Machine-learning estimates for real and hypothetical materials:

Formula & Space group & System & Theory & Surface energy [J/m2] \\
\hline
zirconium tin selenide ZrSnSe3 & C2/m & (11-2) slab & ML-r²SCAN+rVV10 & 0.31 \\
Mn-Mo compound Mn5Mo & C2/m & (100) slab & ML-DFT-r2SCAN & 1.96 \\
W2O3Si & P4_332 & (100) slab & ML-DFT-r2SCAN & 1.30 \\
BaAu2Ga5 & Immm & (001) surface & ML-DFT-r2SCAN & 0.74 \\
Hf-Nb-Rh compound HfNbRh2 & Amm2 & (001) slab & ML-r²SCAN+rVV10 & 2.37 \\
Mg3Pd4Al & I4/mmm & (114) surface & ML-DFT-r2SCAN & 1.24 \\
Fe-Mn-Ga compound Fe2MnGa & I4/mmm & (112) slab & ML-DFT-r2SCAN & 1.77 \\
ordered Hg0.25Cd0.75Te & P-4m2 & (100) slab & ML-r²SCAN+rVV10 & 0.33 \\
C14H20N2S2 & P-1 & (-111) surface & ML-r²SCAN+rVV10 & 0.12 \\
Pd3Pt4In & I4/mmm & (101) surface & ML-r²SCAN+rVV10 & 2.09 \\
manganous fluoride (MnF2) & I4/m & (130) slab & ML-DFT-r2SCAN & 0.50 \\
NaSnSb & Pnma & (100) surface & ML-DFT-r2SCAN & 0.23 \\
YAl3B10C7 & Pbca & (010) slab & ML-DFT-r2SCAN & 2.03 \\
beryllium aluminium oxide (BeAl2O4) & R-3 & (10-10) slab & ML-DFT-r2SCAN & 1.69 \\
aluminum molybdenum carbide Al4MoC2 & Cmcm & (001) slab & ML-DFT-r2SCAN & 1.58 \\
VIn5Ge2F18 & R-3 & (11-20) slab & ML-DFT-r2SCAN & 0.13 \\
lithium strontium gallium oxide LiSrGaO3 & P2_1/c & (010) slab & ML-DFT-r2SCAN & 0.97 \\
Na2Ba2SO6 & C2/c & (100) slab & ML-DFT-r2SCAN & 0.61 \\
Cd4Li4Al8Te15S & P1 & (01-1) slab & ML-DFT-r2SCAN & 0.38 \\
yttrium rhodium silicide Y3RhSi2 & Pnma & (001) slab & ML-DFT-r2SCAN & 1.24 \\
cobalt gallium tin telluride CoGaSn2Te & P4/mmm & (103) slab & ML-DFT-r2SCAN & 0.63 \\
Ca3V4O12F2 & R-3m & (0001) surface & ML-DFT-r2SCAN & 0.40 \\
francium barium telluride Fr2BaTe2 & Ibam & (110) slab & ML-r²SCAN+rVV10 & 0.23 \\
La4As2O3S6 & Iba2 & (010) slab & ML-DFT-r2SCAN & 0.52 \\